Estimated by a model fitted to DFT

With surrogate HSE06, we obtain for a Cu–Zn defect pair (Cu_W–Zn_W) in 2H-WSe2 (remark: shallow levels aren't counted) a transition level above valence band (-1/-2) of 0.79 eV. Calculations on Mo migration by the vacancy mechanism in GaN (P63mc) (wurtzite, on Ga's site, paired with a vacancy of Ga, charge 0) with surrogate HSE06 yield a migration barrier of 2.8 eV. With ML-r2SCAN, we obtain for migration of the S interstitial in tetragonal SnO (+2 charge state) a migration barrier of 1.06 eV. With ML-HSE06, we obtain for a Mg–S defect pair (Mg_Si–S_C) in 4H-SiC (remark: shallow levels aren't counted) a transition level above valence band (+1/0) of 0.34 eV. With estimated HSE06, we obtain for a Ge–Na defect pair (Ge_Zr–Na_Zr) in baddeleyite (ZrO2) a binding energy (positive if they attract) (Ge_Zr(0) + Na_Zr(-3) → Ge_Zr–Na_Zr(-3)) of 0.54 eV. Calculations on interstitial Fe next to interstitial Ni in β-Ga2O3 (C2/m) with ML-HSE06 (remark: shallow levels aren't counted) yield a transition level above valence band (+3/+2) of 1.96 eV. Calculations on migration of the Co interstitial in zinc-blende GaAs (+3 charge state) with ML-r2SCAN yield a migration barrier of 1 eV. Calculations on an As–Zr defect pair (As_Si–Zr_Si) in β-Si3N4 with estimated HSE06 yield a binding energy (positive if they attract) (between neutral defects) of 0.58 eV. Calculations on a Ga–Ni defect pair (Ga_Si–Ni_Si) in diamond cubic Si with ML-estimated HSE06 (remark: shallow levels aren't counted) yield a transition level above valence band (0/-1) of 0.7 eV. With ML-predicted HSE06, we obtain for a Mo–Si defect pair (Mo_Hf–Si_Hf) in monoclinic HfO2 (#14) (remark: shallow levels aren't counted) a transition level above valence band (+2/+1) of 2.91 eV. Calculations on a Be–Cd defect pair (Be_Al–Cd_Al) in alpha-Al2O3 (#167) with ML-estimated HSE06 (remark: shallow levels aren't counted) yield a transition level above valence band (-1/-2) of 1.9 eV. Calculations on vacancy-mediated Se diffusion on the O sublattice in hexagonal La2O3 (neutral) with ML-predicted r2SCAN yield a migration barrier of 2.89 eV.